Predictions of a model fitted to DFT (not calculations)

crystal	symmetry	system	method	remark	result
D03 triiron aluminide (111) on top of tetragonal copper indium sulfide (110)	-	-	ML-r²SCAN+rVV10	this method failed a lab check	W_sep 2.46 J/m2
OsTe2	Pnnm	As on Te's site	ML-HSE	further charges may be stable	(-/0) CTL above the VBM 0.01 eV
Sc4Mn4Fe9Pt3Ge4	R3	(10-11) surface	ML-r²SCAN+rVV10	-	surface energy 1.95 J/m2
MgRhIn	F-43m	-	ML-r²SCAN	-	shear modulus 29.1 GPa
hexagonal silicon nitride (10-10) on cubic indium phosphide (110)	-	-	ML-r²SCAN+rVV10 with HSE06 band edges	-	valence-band offset (film minus the substrate) -1.18 eV
LiBeAsO4	R3	-	ML-r²SCAN+U	without LO-TO splitting	highest phonon wavenumber at q = 0 (without LO–TO splitting) 961 cm-1
Hf5TiN6	C2/m	-	ML-r²SCAN	-	electron-phonon resistivity at 300 K 21.2 micro-ohm cm
amorphous Sb34Si13Ga33Se20	-	-	an ML model of a learned potential	-	mass density (ρ) 5.02 g/cc